Calculated results with some random noise added

Pd hopping between interstitial positions in bixbyite yttria in Ia-3 (q = +2, unpaired electrons: 2) was studied in approximate HSE06 (remark: If the spin changes on the way, to 0 unpaired electrons, the barrier in r2SCAN could be as low as 1.27 eV; If the spin changes on the way, to 0 unpaired electrons, the barrier in HSE06 could be as low as 1.28 eV), where its E_mig for 3D diffusion equals 2.08 eV.
Within approximate r2SCAN, Mg migration by the vacancy mechanism in HfO2 in Pca21 (polar orthorhombic, on Hf's site, paired with a vacancy of Hf, charge -6) (remark: The guest and the vacancy have formal charges of one sign, so they may repel, and be kept together only by the definition) is found to have a migration barrier along [0 0 1] of 2.41 eV.
A substitutional N impurity at the O site neighboring Cu in an interstitial position in α-aluminum oxide was studied in approximate HSE06 (remark: the host may rearrange around N_O–Cu_i(-2)), where its (0/−2) transition level above the valence band equals 7.42 eV.
B on Si's site next to interstitial Li in diamond cubic Si in Fd-3m was studied in approximate HSE06, where its Eb (B_Si⁻¹ + Li_i⁺¹ -> (B_Si–Li_i)⁰, energy cost of separating the pair) equals 0.34 eV.